Neural-network predictions for real and hypothetical materials (not simulated directly):

We ran ML-HSE06 hybrid DFT on Na3U2ZrN6 [C2/m, #12] and found that its estimated bandgap energy is 2.13 eV.
We ran ML-G0W0 with spin-orbit coupling on SrCa2Ge3O9 [Pmmm] and found that its estimated bandgap energy is 3.86 eV.
We ran ML-HSE06 hybrid DFT on Zn2HfTiO6 [P21/c, #14] and found that its estimated bandgap energy is 4.50 eV.
When HfWMn2 [R3, #146] is calculated with ML-HSE06 hybrid DFT, the estimated bandgap energy is 0.00 eV.
We ran ML-GW (G0W0@r2SCAN) on AgScTiS4 [Imma, #74] and found that its estimated bandgap energy is 0.82 eV.
When RbGaSb [Pmmn, #59] is calculated with ML-HSE06 hybrid DFT, the estimated bandgap energy is 0.00 eV.
We ran ML-GW (G0W0@r2SCAN) on PbPd(BO3)2 [R-3] and found that its estimated bandgap energy is 2.78 eV.
When InAsO4 [Cmcm, #63] is calculated with ML-HSEsol, the estimated bandgap energy is 3.62 eV.
When ZnGeTeO6 [P312, #149] is calculated with ML-DD-r2SCANH with spin-orbit coupling, the estimated bandgap energy is 5.12 eV.
We ran ML-HSE06 hybrid DFT on CuCoZrO4 [Imma, #74] and found that its estimated bandgap energy is 2.03 eV.
We ran ML-HSE06 hybrid DFT on Y6Ho3AlInTe4 [Pm, #6] (remark: 4f levels left out) and found that its estimated bandgap energy is 0.00 eV.
When K3RbSe4Br12 [P1, #1] is calculated with ML-HSE06 hybrid DFT, the estimated bandgap energy is 2.36 eV.
When KCrHfS4 [P2/m, #10] is calculated with ML-G0W0 with spin-orbit coupling, the estimated bandgap energy is 2.47 eV.
When CaLa4MgS2O6 [P21/m, #11] is calculated with ML-HSE06 hybrid DFT, the estimated bandgap energy is 3.55 eV.
We ran ML-HSE06 hybrid DFT on Cu6Au2Si [Amm2, #38] and found that its estimated bandgap energy is 0.00 eV.
We ran ML-HSE06 hybrid DFT on CuFeSeS [P321, #150] and found that its estimated bandgap energy is 1.32 eV.
We ran ML-DD-r2SCANH with spin-orbit coupling on CsPbIBr2 [Pnma, #62] and found that its estimated bandgap energy is 3.20 eV.
We ran ML-HSE06+D3 on Cs8In6S11 [Cm] and found that its estimated bandgap energy is 2.80 eV.
We ran ML-HSE06 hybrid DFT on KMoO2(AsO4) [Pnma, #62] and found that its estimated bandgap energy is 4.24 eV.
We ran ML-HSE06 hybrid DFT on Np6BrCl3O6F2 [P1, #1] and found that its estimated bandgap energy is 2.46 eV.
We ran ML-HSE06 hybrid DFT on SrCa2Ga6O12 [P-6, #174] and found that its estimated bandgap energy is 4.69 eV.
When Hf2TiTe3N2 [Cmc21, #36] is calculated with ML-HSE06 hybrid DFT, the estimated bandgap energy is 0.33 eV.
When Ca3TeO6 [P-31c, #163] is calculated with ML-G0W0 with spin-orbit coupling, the estimated bandgap energy is 6.16 eV.
We ran ML-HSE06 hybrid DFT on Bi2CoMoO6 [Fm-3m, #225] and found that its estimated bandgap energy is 1.01 eV.
We ran ML-HSE06 hybrid DFT on KTlZnB2O5 [R3, #146] and found that its estimated bandgap energy is 4.85 eV.
We ran ML-DD-r2SCANH on NaLi7V2N6 [P-31m] and found that its estimated bandgap energy is 3.41 eV.
We ran ML-HSE06 hybrid DFT on Rb2Sc3PS4 [R-3m, #166] and found that its estimated bandgap energy is 1.20 eV.
We ran ML-HSE06 hybrid DFT on AgTe2 [Pnnm, #58] and found that its estimated bandgap energy is 0.00 eV.
We ran ML-DD-r2SCANH with spin-orbit coupling on Ag3BiO3 [I-4, #82] and found that its estimated bandgap energy is 2.58 eV.
When (Ti2O)(SO2Br2)3 [P-1, #2] is calculated with ML-HSE06 hybrid DFT, the estimated bandgap energy is 2.74 eV.
When CsSbO2 [P-3m1, #164] is calculated with ML-HSE06 hybrid DFT, the estimated bandgap energy is 3.64 eV.
When Rb2Y2PaS6 [C2/m, #12] is calculated with ML-HSE06 hybrid DFT, the estimated bandgap energy is 2.08 eV.